{"formula": "GaAs/ZnS heterojunction (substrate: Zn0.875Cd0.125S(001))", "xc": "ML-HSE06 with spin–orbit coupling", "remark": "this method failed a lab check", "electron barrier from the first layer into the second [eV]": 0.13}